Rough figures, taken from calculations and perturbed at random

wurtzite gallium mononitride in P63mc, Ca_Ga-F_N; approximate HSE06; binding energy (positive if they attract) (between neutral defects) 3.57 eV